Estimated by a model fitted to DFT

Task: estimate the surrogate r2SCAN+rVV10 result for the orthorhombic YSi (001)/orthorhombic ZrSi (111) interface.
Answer: work of separation W<sub>sep</sub> 1.94 J/m2

Task: estimate the surrogate r2SCAN+rVV10 result for the tetragonal ZrSiS (001)/orthorhombic Zr<sub>2</sub>Se (010) interface.
Answer: work of separation W<sub>sep</sub> 1.59 J/m2

Q: What does surrogate r2SCAN+rVV10 give for the cubic Ba<sub>3</sub>SnO (100)/cubic Cu<sub>3</sub>NbSe<sub>4</sub> (110) interface (remark: this method failed a lab check: work of separation)?
A: The work of separation W<sub>sep</sub> is 1.47 J/m2.

Q: What does surrogate r2SCAN+rVV10 give for the cubic LuIr<sub>2</sub> (111)/cubic Pd (100) interface?
A: The work of separation W<sub>sep</sub> is 4.49 J/m2.

Task: estimate the surrogate r2SCAN+rVV10 result for Pm-3n V3Sb(111) on R-3m RbSmS2(0001) (remark: this method failed a lab check: work of separation).
Answer: work of separation W<sub>sep</sub> 0.39 J/m2

Q: What does surrogate r2SCAN+rVV10 give for the cubic ScPdSb (110)/hexagonal CrSi<sub>2</sub> (10-10) interface?
A: The work of separation W<sub>sep</sub> is 3.03 J/m2.

Q: What does surrogate r2SCAN+rVV10 give for Fm-3m Al(100) on P63mc MgTe(10-10) (remark: this method failed a lab check: work of separation)?
A: The work of separation W<sub>sep</sub> is 0.53 J/m2.

Task: estimate the surrogate r2SCAN+rVV10 result for the orthorhombic IrGe (011)/TiO<sub>2</sub> (101) (I4<sub>1</sub>/amd) interface (remark: this method failed a lab check: work of separation).
Answer: work of separation W<sub>sep</sub> 0.87 J/m2

Task: estimate the surrogate r2SCAN+rVV10 result for the orthorhombic FeB (210)/monoclinic Ni<sub>3</sub>Sn<sub>4</sub> (001) interface.
Answer: work of separation W<sub>sep</sub> 2.5 J/m2

Task: estimate the surrogate r2SCAN+rVV10 result for the hexagonal Tc (0001)/hexagonal MoP (10-10) interface.
Answer: work of separation W<sub>sep</sub> 4.28 J/m2

Task: estimate the surrogate r2SCAN+rVV10 result for the cubic YNi<sub>2</sub> (100)/tetragonal MoB (001) interface.
Answer: work of separation W<sub>sep</sub> 4.07 J/m2

Q: What does surrogate r2SCAN+rVV10 give for the hexagonal WC (10-10)/cubic ZrCoBi (100) interface (remark: this method failed a lab check: work of separation)?
A: The work of separation W<sub>sep</sub> is 3.53 J/m2.